ML-r2SCAN+rVV10 gives Ag2CrSe4 (space group No. 121) an ωLO,max at Γ of 345 cm⁻¹.
ML-r2SCAN+rVV10 predicts that C4H8CuF2O6 (space group No. 14) has an ωLO,max at Γ of 3481 cm⁻¹.